# Neural-network predictions for materials that may not exist

Sc2AlF9 (space group P-3m1) by ML-r²SCAN → splitting of the top two valence bands 0.00 eV
Rh5AsS4 (space group Immm) by ML-r²SCAN → transverse contraction ratio 0.33
Rb5Sr2Ca3Hf5F35 (space group P-1) by ML-r2SCAN + spin-orbit coupling → valence-band spin-splitting energy 0.0 meV
ScWN2 (space group R-3m) by ML-r²SCAN → ρλ along the worst axis 20 ×10⁻¹⁶ Ω m²
Mn2Al5OF2 (space group P2/m) by ML-r²SCAN → atomic volume 14 Å3/atom
Sn4GaPSe2 (space group P2/m) by ML-r²SCAN → ρλ along the worst axis 23 ×10⁻¹⁶ Ω m²
K2GeSnTe4 (space group I-42m) by ML-r2SCAN + spin-orbit coupling → conduction band spin-splitting energy 1 meV
CuAu(101) on TaSi2(0001) (C40 structure) by ML-r2SCAN+rVV10 (remark: this method failed a lab check) → equilibrium wetting angle θeq 0 deg
trigonal CaZn2P2(0001) with a cubic LaPt2(110) overlayer by ML-r2SCAN+rVV10 → interfacial dipole energy -0.9 eV
Sc2CoPGa4 (space group Amm2) by ML-r²SCAN → bare conduction-electron plasma energy Ep 3.3 eV
Mg3ZrO5 (space group P-1) by ML-r²SCAN → Debye temperature θD from the average phonon frequency 710 K
NbCoNiAs (space group R3m) by ML-r2SCAN+rVV10 → energetic preference for ferromagnetism over the lowest-lying alternative ordering -1 meV per magnetic atom
La5InSi2 (space group I4/mcm) by ML-r²SCAN → square root of the mean-square Fermi velocity 2.1 ×10⁵ m/s
Al4CO4 (space group Cmc21), Br on O's site, in the growth that favours it most by ML-r2SCAN with HSE06 band edges (remark: further charges may be stable) → formation energy (charge -1, Fermi level at VBM) 8.0 eV
C2H6N8O3Cd (space group P21/c) by ML-r2SCAN + spin-orbit coupling → spin-splitting coefficient α for conduction electrons 0.000 eV Å
RbBi(SO4)2 (space group R-3) by ML-r²SCAN → hole effective mass along c 10 m_e
TiAg9 (space group Pmmm) by ML-r²SCAN → predicted band gap including spin-orbit coupling 0.0 eV
La6Na6O17 (space group C2/m) by ML-r²SCAN → universal anisotropy index A^U 0.5
CaNi2O2 (space group R-3m) by ML-r²SCAN → dip reflectance 27 %
La6UMnO14 (space group Cmcm) by ML-r2SCAN+U → predicted minimum direct band gap 1.8 eV
YbRu2Al10 (space group Cmcm) by ML-r²SCAN → SOC-corrected formation energy -0.5 eV per atom
MgPdAl2 (space group Pnma) by ML-r²SCAN → L* (CIELAB colour) 83
Ca4Ti6MnCr2Cu10 (space group P-4m2) by ML-r²SCAN → SOC-corrected formation energy 0.0 eV per atom
KCo2(Ru2O7)2 (space group P-1) by ML-r²SCAN → magnetization M 0.00 μ_B/atom